Machine-learning estimates, not calculations

Calculations on a film of Pt2B (0001) (P6_3/mmc) on SrGeTeO6 (0001) (P312) with ML-predicted r²SCAN+rVV10 (remark: this method failed a lab check: work of separation) yield a work of separation of 0.7 J/m².

With ML-predicted r²SCAN+rVV10, we obtain for Pm-3m LuMg(100) on Fd-3m La2Hf2O7(110) (remark: this method failed a lab check: work of separation) a work of separation of 1.6 J/m².

With ML-predicted r²SCAN+rVV10, we obtain for a film of Hf (0001) (P6_3/mmc) on SrCl2 (111) (Fm-3m) (remark: this method failed a lab check: work of separation) a work of separation of 0.7 J/m².

Calculations on P4/mmm TaRu(101) on P3121 Te(10-10) with ML-predicted r²SCAN+rVV10 (remark: this method failed a lab check: work of separation) yield a work of separation of 2.8 J/m².

Calculations on a film of AuZn (110) (Pm-3m) on LaS (100) (Fm-3m) with ML-predicted r²SCAN+rVV10 yield a work of separation of 1.6 J/m².

Calculations on a film of YZn (100) (Pm-3m) on Zr9S2 (001) (I4_1/amd) with ML-predicted r²SCAN+rVV10 yield a work of separation of 3.2 J/m².

With ML-predicted r²SCAN+rVV10, we obtain for a film of Cs2HgO2 (101) (I4/mmm) on CeO2 (111) (Fm-3m) a work of separation of 0.3 J/m².

With ML-predicted r²SCAN+rVV10, we obtain for a film of SiC (110) (F-43m) on AgTaF6 (001) (P4_2/mcm) a work of separation of 1.4 J/m².

With ML-predicted r²SCAN+rVV10, we obtain for a film of NbGa3 (001) (I4/mmm) on In (110) (I4/mmm) a work of separation of 1.8 J/m².

With ML-predicted r²SCAN+rVV10, we obtain for a film of MgPd (110) (Pm-3m) on YB12 (100) (Fm-3m) a work of separation of 2.6 J/m².

Calculations on Fm-3m Rh(111) on R-3m Ge4As2Te7(0001) with ML-predicted r²SCAN+rVV10 (remark: this method failed a lab check: work of separation) yield a work of separation of 2 J/m².

Calculations on Pm-3m YPt3(100) on P4/mmm FePt(001) with ML-predicted r²SCAN+rVV10 yield a work of separation of 4.7 J/m².